Zr2W3Al (P63/mmc) was studied in ML-r2SCAN meta-GGA, where its elastic tensor component C<sub>33</sub> equals 313 GPa. Within ML-r2SCAN meta-GGA, monoclinic Sr<sub>2</sub>Au<sub>2</sub>Ga<sub>3</sub> (C2/m, #12) is found to have an elastic tensor component C<sub>33</sub> of 93 GPa. Within ML-r2SCAN meta-GGA, hexagonal TiV<sub>2</sub>CrNi<sub>12</sub> (P-6m2, #187) is found to have an elastic tensor component C<sub>33</sub> of 389 GPa. orthorhombic NaSe<sub>2</sub>S<sub>6</sub> (Fdd2, #43) was studied in ML-r2SCAN+rVV10, where its elastic tensor component C<sub>33</sub> equals 16 GPa.